formula; space group; system; theory; result
Sc2Cr2C3; C2/m; (100) surface; ML-r²SCAN; r²SCAN ΔE_ads(F) -3.01 eV
La3IrC4; C2/m; (001) surface; an ML model of the study of adsorption in HSE06 (starting from r2SCAN's structures); O adsorption energy (HSE06) -1.44 eV
TiAg; Pmma; (010) surface; ML-RPBE; E_ads of OH (RPBE) -1.64 eV
Sr3Ni2In2Ag5; Cmmm; (021) surface; ML-r²SCAN; r²SCAN ΔE_ads(Cl) -2.60 eV
PoMn2O; Cmmm; (201) surface; ML-RPBE; DFT (RPBE) adsorption energy for H* -0.02 eV
MnHg3As2Te2; P-4m2; (114) surface; an ML model of the study of adsorption in HSE06+D4 (starting from r2SCAN's structures); ΔE_H* (HSE06+D4) 0.05 eV
Li2CeB12; I4/mmm; (301) surface; ML-RPBE; DFT (RPBE) adsorption energy for H* -0.88 eV
Ca2Pd; Fd-3m; (111) surface; ML-RPBE; E_ads of CO (RPBE) -0.91 eV